# Output of a DFT surrogate

interface of In0.375Al0.375Ga0.25As with Si1−xSnx (x = 0.0625) on a (001) InP substrate
functional: ML-HSE06 with spin–orbit coupling
remark: this method failed a lab check
ΔEv (In0.375Al0.375Ga0.25As relative to Si0.9375Sn0.0625): -0.29 eV

interface of InxAl1−xN (x = 0.25) with ZnO on a (0001) GaN substrate
functional: ML-HSE06 with spin–orbit coupling
remark: this method failed a lab check
ΔEv (In0.25Al0.75N relative to ZnO): -0.27 eV

interface of InxGa1−xAs (x = 0.25) with Al0.5625Ga0.4375As0.0625P0.9375 on a (001) GaAs substrate
functional: ML-HSE06 with spin–orbit coupling
remark: this method failed a lab check
ΔEv (In0.25Ga0.75As relative to Al0.5625Ga0.4375As0.0625P0.9375): 0.71 eV

interface of GaAs1−xSbx (x = 0.0625) with ZnxCd1−xSe (x = 0.8125) on a (001) Zn0.0625Cd0.9375S substrate
functional: ML-HSE06 with spin–orbit coupling
remark: this method failed a lab check
ΔEv (GaAs0.9375Sb0.0625 relative to Zn0.8125Cd0.1875Se): 0.99 eV

interface of GaAs1−xPx (x = 0.5) with HgxMg1−xS (x = 0.3125) on a (001) GaP0.9375Sb0.0625 substrate
functional: ML-HSE06 with spin–orbit coupling
remark: this method failed a lab check
ΔEv (GaAs0.5P0.5 relative to Hg0.3125Mg0.6875S): 1.36 eV

Al0.4375Ga0.5625As/In0.3125Ga0.6875As on In0.125Ga0.875P(001)
functional: ML-HSE06 with spin–orbit coupling
remark: this method failed a lab check
ΔEv (Al0.4375Ga0.5625As relative to In0.3125Ga0.6875As): -0.39 eV

interface of AlSb with InAs1−xPx (x = 0.0625) on a (110) InSb substrate
functional: ML-HSE06 with spin–orbit coupling
remark: this method failed a lab check
ΔEv (AlSb relative to InAs0.9375P0.0625): 0.02 eV

interface of AlxGa1−xN (x = 0.125) with In0.3125Al0.5625Ga0.125N on a (0001) GaN substrate
functional: ML-HSE06 with spin–orbit coupling
remark: this method failed a lab check
ΔEv (Al0.125Ga0.875N relative to In0.3125Al0.5625Ga0.125N): -0.15 eV

Zn0.1875Cd0.8125Se/Cd0.5625Mg0.4375Se on GaSb(001)
functional: ML-HSE06 with spin–orbit coupling
remark: this method failed a lab check
ΔEv (Zn0.1875Cd0.8125Se relative to Cd0.5625Mg0.4375Se): 0.32 eV

interface of Ge with InxGa1−xP (x = 0.8125) on a (001) Si substrate
functional: ML-HSE06 with spin–orbit coupling
remark: this method failed a lab check
ΔEv (Ge relative to In0.8125Ga0.1875P): 0.89 eV

In0.75Ga0.25As/AlAs0.875Sb0.125 on InP(001)
functional: ML-HSE06 with spin–orbit coupling
remark: this method failed a lab check
ΔEv (In0.75Ga0.25As relative to AlAs0.875Sb0.125): 0.31 eV

In0.6875Ga0.3125P/In0.3125Al0.0625Ga0.625P on GaAs(001)
functional: ML-HSE06 with spin–orbit coupling
remark: this method failed a lab check
ΔEv (In0.6875Ga0.3125P relative to In0.3125Al0.0625Ga0.625P): 0.05 eV

interface of AlAs1−xSbx (x = 0.8125) with ZnTe on a (001) InP substrate
functional: ML-HSE06 with spin–orbit coupling
remark: this method failed a lab check
ΔEv (AlAs0.1875Sb0.8125 relative to ZnTe): 0.30 eV

interface of InxGa1−xP (x = 0.1875) with AlP on a (001) GaAs substrate
functional: ML-HSE06 with spin–orbit coupling
remark: this method failed a lab check
ΔEv (In0.1875Ga0.8125P relative to AlP): 0.54 eV

interface of Ge1−xSnx (x = 0.125) with Si1−xGex (x = 0.1875) on a (001) Si0.4375Ge0.5625 substrate
functional: ML-HSE06 with spin–orbit coupling
remark: this method failed a lab check
ΔEv (Ge0.875Sn0.125 relative to Si0.8125Ge0.1875): 0.93 eV

interface of InxAl1−xAs (x = 0.5625) with Si0.75Ge0.15625Sn0.09375 on a (001) In0.125Ga0.875As substrate
functional: ML-HSE06 with spin–orbit coupling
remark: this method failed a lab check
ΔEv (In0.5625Al0.4375As relative to Si0.75Ge0.15625Sn0.09375): -0.25 eV